Machine-learning estimates, not calculations

| compound | theory | remark | work of separation [J/m2] |
|---|---|---|---|
| TaMoN (001) (P4/nmm) on top of Pd16S7 (110) (I-43m) | ML-predicted r2SCAN+rVV10 | - | 2.11 |
| ScAl3 (111) (Pm-3m) on top of BaAg2 (011) (Imma) | ML-predicted r2SCAN+rVV10 | - | 1.46 |
| YPO4 (110) (I41/amd) on top of SrCaGe (100) (Pnma) | ML-predicted r2SCAN+rVV10 | - | 0.66 |
| Pnma Co2Si(100) on P63/mmc InGaO3(0001) | ML-predicted r2SCAN+rVV10 | this method failed a lab check: work of separation | 1.61 |
| LaCu2 (0001) (P6/mmm) on top of ScAlN2 (100) (Pmc21) [wurtzite (11-20)] | ML-predicted r2SCAN+rVV10 | this method failed a lab check: work of separation | 1.85 |
| BaMoO3 (100) (Pm-3m) on top of Co2MnAl (100) (Fm-3m) | ML-predicted r2SCAN+rVV10 | - | 4.08 |
| Zn2V2O7 (111) (C2/m) on top of ZrS2 (0001) (P-3m1) | ML-predicted r2SCAN+rVV10 | - | 0.22 |
| P63/mmc VP(10-10) on Fm-3m YH2(111) | ML-predicted r2SCAN+rVV10 | - | 1.83 |
| ErAs (100) (Fm-3m) on top of MgAl2O4 (100) (Fd-3m) | ML-predicted r2SCAN+rVV10 | this method failed a lab check: work of separation | 1.72 |
| Sb (0001) (R-3m) on top of VH2 (111) (Fm-3m) | ML-predicted r2SCAN+rVV10 | - | 0.69 |
| NiB (010) (Cmcm) on top of CsF (100) (Fm-3m) | ML-predicted r2SCAN+rVV10 | this method failed a lab check: work of separation | 0.33 |
| I-42d AgInS2(101) on Pm-3m BaZrO3(110) | ML-predicted r2SCAN+rVV10 | - | 0.97 |
| Fd-3m TiW(111) [bcc (111)] on Fm-3m TiC(100) | ML-predicted r2SCAN+rVV10 | - | 3.28 |
| Ta2C (0001) (P-3m1) on top of Sr3V2O8 (0001) (R-3m) | ML-predicted r2SCAN+rVV10 | this method failed a lab check: work of separation | 0.91 |
| AgI (110) (F-43m) on top of Sm2O2Te (102) (I4/mmm) | ML-predicted r2SCAN+rVV10 | - | 0.47 |
| NbC (100) (Fm-3m) on top of SrSn (111) (Cmcm) | ML-predicted r2SCAN+rVV10 | - | 1.04 |
| Ag(001) on TiSi-ended Ti5Si3(10−11) (Mn5Si3 structure) | ML-predicted r2SCAN+rVV10 | this method has passed no lab check, and failed one on pairs that react | 2.3 |
| Co (111) (Fm-3m) on top of Ag (100) (Fm-3m) | ML-predicted r2SCAN+rVV10 | - | 2.76 |
| Si (110) (Fd-3m) on top of NiF2 (110) (P42/mnm) | ML-predicted r2SCAN+rVV10 | - | 1.18 |
| WTe2 (001) (Pmn21) on top of Ag (100) (Fm-3m) | ML-predicted r2SCAN+rVV10 | - | 0.85 |
| P63/mmc V2AlC(0001) on Imm2 Cu2SnTe3(010) | ML-predicted r2SCAN+rVV10 | - | 2.62 |
| TbMg (111) (Pm-3m) on top of Pt3Si (110) (C2/m) | ML-predicted r2SCAN+rVV10 | - | 4.06 |
| YRh2 (110) (Fd-3m) on top of NbN (100) (Fm-3m) | ML-predicted r2SCAN+rVV10 | - | 2.69 |
| La (111)/LaGaO3 (100) (orthorhombic perovskite type) | ML-predicted r2SCAN+rVV10 | this method failed a lab check: a work of adhesion's change between two substrates | 2.45 |